ZnSe0.6875Te0.3125/AlAs on GaAs(001) / ML-HSE06+SOC (remark: this method failed a lab check) / conduction band offset E_c(second layer) − E_c(first layer): 0.02 eV